Estimates from a network trained on simulations for real and hypothetical materials (not simulated directly):

compound	symmetry	case	theory	remark	result
Si0.71Al0.15In0.14O1.05N0.54 glass	-	-	ML-r²SCAN with HSE06's shift	a learned potential made the glass; this method failed a lab check	predicted Tauc optical gap 4.2 eV
Li2ThSnSe4	P2/m	-	ML-r²SCAN+rVV10	-	effective mass of a hole (m*h) 0.5 mₑ
Pm-3m RbHgF3(100) with an I4/mmm indium(001) overlayer	-	-	ML-r²SCAN+rVV10	this method failed a lab check	W_sep 1.8 J/m^2
Cs3ThF7	Cm	-	ML-DFT-r2SCAN	-	effective mass of a hole (m*h) 16 mₑ
C16Sn3TeO40	P1	(010) surface	ML-DFT-r2SCAN	-	surface energy γ 0.3 J/m^2
PtSn2Al6	P4/mmm	-	ML-DFT-r2SCAN	-	bulk elastic modulus 82 GPa
ordered Si0.75Ge0.25	P-4m2	Si interstitial migration, path: the easiest	ML-r²SCAN on a learned potential's paths	-	barrier height for migration 0.5 eV
cobalt aluminide (110)/magnesium fluoride (110)	-	-	ML-r²SCAN+rVV10 with HSE06 band edges	-	ΦBn 2.8 eV
CuNbS3	C2/m	Ge_S, in the growth that favours it most	ML-r²SCAN with HSE06 band edges	further charges may be stable	defect formation energy E^f for a mid-gap Fermi level 2.2 eV
BaO2 bilayer	-	-	ML-r²SCAN+rVV10	this method failed a lab check	work of separation W_sep 0.39 J/m^2
RbNbO(SO4)2	P3m1	-	ML-r²SCAN, quasi-harmonic to first order	-	αV/3 at 300 K (r2SCAN) 19 ×10⁻⁶ K⁻¹
CaMgSc2Cu2O6	P2_1/m	-	ML-DFT-r2SCAN	-	predicted energy band gap 2.7 eV
amorphous Hf39In39Si18Ge4 oxide	-	-	ML-DFT-r2SCAN	a learned potential made the glass	dielectric constant κ (static) 14
ordered In0.75Al0.25P	P-43m	Al_In–In_Al double antisite, charge: 0	ML-DFT-r2SCAN	-	E_f (close antisite pair) -0.1 eV
Si10As36Te38Se16 glass (at.%)	-	-	ML-DFT-HSE06	a learned potential made the glass	predicted bandgap energy with band tails omitted 1.7 eV
amorphous Ga56Sn27Zn17 oxide	-	-	ML-r²SCAN+rVV10	a learned potential made the glass	E_form -1.9 eV atom⁻¹
TaMo2	P-3m1	(01-14) surface	ML-DFT-r2SCAN	-	E_vac − EF 4.4 eV
Sc4Zn3In4Cu2Se14	P1	-	ML-r²SCAN+rVV10	-	enthalpy of formation -1.1 eV atom⁻¹
BaHf(BO3)2	R-3c	Al on Hf's site	ML-r²SCAN with HSE06 band edges	further charges may be stable	ε(0/-) − Ev 1.4 eV
MgSn	P4/mmm	-	ML-r²SCAN, quasi-harmonic to first order	-	αV/3 at 300 K (r2SCAN) 24 ×10⁻⁶ K⁻¹
Ca2NF	Fd-3m	C on N's site	ML-DD-RSH-CAM	further charges may be stable	ε(+/0) − Ev 1.8 eV
amorphous Sn52Si21Ag21Zn6 oxide	-	-	ML-DFT-r2SCAN	a learned potential made the glass	dielectric constant κ (static) 13
K5V2TcBi4O17	P-1	-	ML-DFT-HSE06	-	high-frequency dielectric constant 3.6
F-43m aluminum arsenide (110) with a Fm-3m argon(111) overlayer	-	-	ML-r²SCAN+rVV10	this method failed a lab check	W_sep 0.1 J/m^2